Surrogate-model predictions

TiAl(101)/Os(0001)
functional: ML-predicted r²SCAN+rVV10
work of separation: 5.7 J/m²

In(001)/TiN(100)
functional: ML-predicted r²SCAN+rVV10
work of separation: 0.9 J/m²

P-3m1 Ta2C(01-11) on Fd-3m ZrW2(110)
functional: ML-predicted r²SCAN+rVV10
work of separation: 4.4 J/m²

TiN(100)/KMnF₃(100)
functional: ML-predicted r²SCAN+rVV10
remark: this method failed a lab check: work of separation
work of separation: 2 J/m²

Pr₂O₂Te(101)/TiO₂(110) [P4₂/mnm]
functional: ML-predicted r²SCAN+rVV10
work of separation: 1 J/m²

NdCd(100)/Nb(110)
functional: ML-predicted r²SCAN+rVV10
work of separation: 2.9 J/m²

Co₂MnGe(110)/Ti₃Al(0001)
functional: ML-predicted r²SCAN+rVV10
work of separation: 4.6 J/m²

Pm-3m BaMoO3(100) on Fd-3m YPt2(100)
functional: ML-predicted r²SCAN+rVV10
work of separation: 2.7 J/m²

fcc Co(100)/SrBi₂Ta₂O₉(100)
functional: ML-predicted r²SCAN+rVV10
remark: this method failed a lab check: work of separation
work of separation: 1.9 J/m²

CoPt(001)/VRh₃(110)
functional: ML-predicted r²SCAN+rVV10
work of separation: 5.1 J/m²

Pb₂OClF(010)/InGaN₂(100) [wurtzite (11-20)]
functional: ML-predicted r²SCAN+rVV10
work of separation: 0.8 J/m²

I4/mcm Ir3Si(101) on Im-3m Ta(110)
functional: ML-predicted r²SCAN+rVV10
work of separation: 6.1 J/m²

Nd₂O₃(011̄1)/CaGe₂O₅(100)
functional: ML-predicted r²SCAN+rVV10
work of separation: 1.4 J/m²

Ir(001) bonded to fluorite-type NiSi₂(110)
functional: ML-predicted r²SCAN+rVV10
remark: this method has passed no lab check, and failed one on pairs that react
work of separation: 4.9 J/m²

P-43m Cu3NbSe4(100) on P42/mmc PtS(101)
functional: ML-predicted r²SCAN+rVV10
work of separation: 0.6 J/m²

Ni(100)/Ba₂MgWO₆(100)
functional: ML-predicted r²SCAN+rVV10
remark: this method failed a lab check: work of separation
work of separation: 1.9 J/m²

WB(001)/ScB₂(101̄1)
functional: ML-predicted r²SCAN+rVV10
work of separation: 4.2 J/m²

R-3m KSmS2(0001) on F-43m CdS(111)B
functional: ML-predicted r²SCAN+rVV10
work of separation: 0.6 J/m²

Zr₂Se(010)/HfS₂(0001)
functional: ML-predicted r²SCAN+rVV10
remark: this method failed a lab check: work of separation
work of separation: 1.6 J/m²

P6222 TaGe2(10-10) on Pm-3n Nb3Pt(100)
functional: ML-predicted r²SCAN+rVV10
work of separation: 4.4 J/m²

Te₂O₅(100)/Be₂C(111)
functional: ML-predicted r²SCAN+rVV10
work of separation: 1.9 J/m²

BaGeO₃(001)/BaMg₂As₂(101̄1)
functional: ML-predicted r²SCAN+rVV10
work of separation: 0.6 J/m²

MnO₂(100)/B(112̄0)
functional: ML-predicted r²SCAN+rVV10
work of separation: 3.2 J/m²

K(110)/Na₃OCl(110)
functional: ML-predicted r²SCAN+rVV10
remark: this method failed a lab check: work of separation
work of separation: 0.4 J/m²